Surrogate-model predictions

Crystal, Case, Method, Binding energy (positive if they attract) (Na_Hf(-3) + Ti_Hf(0) → Na_Hf–Ti_Hf(-3)) [eV]
monoclinic HfO2, Na_Hf-Ti_Hf pair, surrogate HSE06, 0.46